Estimates for ideal, clean interfaces

- Sb (0001) bonded to LiF (001): ML-predicted r2SCAN+rVV10 (remark: this method failed a lab check: a work of adhesion's change between two substrates) work of separation 0.24 J m-2
- α-W (110)/rhombohedral NaInS2 (10-14) junction: ML-predicted r2SCAN+rVV10 (remark: this method failed a lab check: work of separation) work of separation 1.78 J m-2